Estimates, from a fitted model

Columns: ML-estimated bulk modulus [GPa]; ML-estimated T_m [K]; ML-estimated thermal conductivity [W m⁻¹ K⁻¹]
Y0.97Nd0.03BO3: 163 1892 4.98
B8Li2S13: 25.6 833 4.57
NaO6Si2Y: 89 1694 3.75
PdV: 191 1841 36.2
Au2B4O9: 89 1099 13.5
TiVS4: 49.7 1284 2.87
CaP0.32Pd2.7Au0.3: 118 1467 29.6
Mg0.3Ge0.7: 54 819 8.3
HO3: 8.3 234 2.64
O20Pr6Sb4Sr: 148 2022 1.93
H2Hg2O11S2Sr2 (Pbcm): 61 1004 1.13
KMgCl3: 29.3 831 1.75
Cs2GeS3: 16.1 966 0.79
CsScRb2Mo3F24: 14.5 556 0.96
GeHRb5Se5: 15.6 806 0.50
FeNaSi2Te6: 25.2 839 0.93
HfN22: 6.6 216 1.78
SSe2: 13.5 458 1.67
CsGaMgTe3: 16.1 1040 0.75
Ir2NS: 228 1627 28.3
EuBi2: 42.9 1130 8.5
MnCoO: 143 1656 12.6
BiClO2Zn (I4/mmm): 53 1089 1.49
CaF7NaPd2: 60 1049 1.74
La4S3: 68 1961 11.8
BiS6Sb3: 32.7 885 0.83
Nd3N: 57 1619 9.7
Mo2Si3Zr2: 181 2458 12.0
SmMn0.6Ni0.4O3: 174 1878 2.56
TiPt2: 218 2098 22.8
Ba3MoNb0.95Sb0.05O8.5: 68 1720 1.16
MnO6PbTe2 (Pnma): 41.9 1048 1.18